Estimates for ideal, clean interfaces

- C15 HfMo₂(111) with a monoclinic Ta₂Te₃(20-1) overlayer: ML-estimated r2SCAN+rVV10 work of separation 1.8 J/m²
- tetragonal BaHfN₂(001) with a tetragonal Ca₄Sb₂O(001) overlayer: ML-estimated r2SCAN+rVV10 work of separation 0.49 J/m²
- diamond-type C(110) covered by Al₃Sc(111): ML-estimated r2SCAN+rVV10 (remark: this method failed its lab check) work of separation 4.01 J/m²
- fluorite-type HgF₂(111) with a monoclinic BiO₂(111) overlayer: ML-estimated r2SCAN+rVV10 work of separation 1.34 J/m²
- trigonal CaI₂(0001) with a tetragonal FePd(001) overlayer: ML-estimated r2SCAN+rVV10 (remark: this method failed a lab check: work of separation) work of separation 0.38 J/m²
- P4132 Nb3Al2C(100) on Pm-3m ZrRu(100): ML-estimated r2SCAN+rVV10 work of separation 5.25 J/m²
- β-PbF₂(110) with an α-Ge₃N₄(10-10) overlayer: ML-estimated r2SCAN+rVV10 work of separation 1.3 J/m²
- cubic BaSnO₃(100) with a tetragonal LaCuOSe(102) overlayer: ML-estimated r2SCAN+rVV10 work of separation 1.6 J/m²